Machine-learning estimates, not calculations

With ML-estimated HSE06, we obtain for I on O's site next to Sn on Si's site in α-quartz SiO2 a pair binding energy (I_O(0) + Sn_Si(-1) → I_O–Sn_Si(-1)) of 1.55 eV.
Calculations on N occupying one Si site and substitutional P on the Si site side by side in 4H-SiC [P63mc] with estimated HSE06 (remark: shallow levels aren't counted) yield a +1/0 charge-state transition energy above the VBM of 1.89 eV.
Calculations on Ti on Hf's site next to W on Hf's site in monoclinic HfO2 with ML-HSE06 (remark: shallow levels aren't counted) yield a -1/-2 thermodynamic level below the CBM of 0.61 eV.
Calculations on a complex of Sn occupying one Zr site and Nb at a site normally held by Zr at nearest-neighbour separation in monoclinic ZrO2 [P21/c] with ML-HSE06 (remark: shallow levels aren't counted) yield a thermodynamic charge transition level (+1/0) from the valence band of 3.86 eV.